Machine-learning estimates, not calculations

According to estimated hybrid DFT (HSE06), indium replacing boron neighboring phosphorus replacing nitrogen in h-BN has a binding energy (positive if they attract) (In_B(-1) + P_N(0) → In_B–P_N(-1)) of 0.98 eV.

According to estimated hybrid DFT (HSE06), aluminum replacing silicon neighboring strontium replacing germanium in zinc-blende SiGe (modeled as an ordered alloy) has a binding energy (positive if they attract) (Fermi level at the conduction band's bottom) of -0.47 eV.

At the ML-hybrid DFT (HSE06) level, phosphorus replacing gallium neighboring tin replacing gallium in wurtzite GaN in P6₃mc shows a binding energy (positive if they attract) (Fermi level at mid-gap) of -0.89 eV.

At the ML-estimated hybrid DFT (HSE06) level, Mn on Hf's site next to Sr on Hf's site in HfO2 in Pca21 shows a binding energy (positive if they attract) (Mn_Hf(+1) + Sr_Hf(0) → Mn_Hf–Sr_Hf(+1)) of 0.68 eV.

At the ML-predicted hybrid DFT (HSE06) level, sodium in an interstitial position neighboring nickel in an interstitial position in diamond cubic Si in Fd3̄m shows a binding energy (positive if they attract) (Fermi level at mid-gap) of 0.06 eV.

According to estimated hybrid DFT (HSE06), strontium replacing gallium neighboring a vacancy on the arsenic sublattice in CuAu-type InGaAs₂ (modeled as an ordered alloy) has a binding energy (positive if they attract) (Sr_Ga(-1) + v_As(+1) → Sr_Ga–v_As(0)) of 1.03 eV.

According to estimated hybrid DFT (HSE06), interstitial F next to interstitial Fe in 4H-SiC in P63mc has a binding energy (positive if they attract) (F_i(-1) + Fe_i(+2) → F_i–Fe_i(+1)) of 1.63 eV.

According to surrogate hybrid DFT (HSE06), aluminum replacing cadmium neighboring calcium replacing cadmium in cubic CdTe has a binding energy (positive if they attract) (Al_Cd(+1) + Ca_Cd(0) → Al_Cd–Ca_Cd(+1)) of 0.08 eV.

At the ML-hybrid DFT (HSE06) level, iron replacing zinc neighboring tin replacing zinc in zincite (ZnO) shows a binding energy (positive if they attract) (Fermi level at mid-gap) of -0.37 eV.

According to ML-predicted hybrid DFT (HSE06), carbon replacing aluminum neighboring indium replacing aluminum in alpha-Al₂O₃ has a binding energy (positive if they attract) (C_Al(+3) + In_Al(0) → C_Al–In_Al(+3)) of 0.4 eV.

At the ML-estimated hybrid DFT (HSE06) level, fluorine replacing oxygen neighboring iron replacing lanthanum in hexagonal La₂O₃ shows a binding energy (positive if they attract) (F_O(+1) + Fe_La(+2) → F_O–Fe_La(+3)) of -0.02 eV.

According to estimated hybrid DFT (HSE06), lanthanum replacing hafnium neighboring zinc replacing silicon in HfSiO₄ in I4₁/amd has a binding energy (positive if they attract) (La_Hf(0) + Zn_Si(+1) → La_Hf–Zn_Si(+1)) of 0.53 eV.